La3Sn12Ge8 (Cmcm) by ML-DFT (r2SCAN) → volume-normalised absorption cross-section of a small spherical particle in water over 400–700 nm 9.3 μm²/μm³
CaAu2Ga3 (C2/m) by ML-DFT (r2SCAN) → volume-normalised absorption cross-section of a small spherical particle in water over 400–700 nm 16.0 μm²/μm³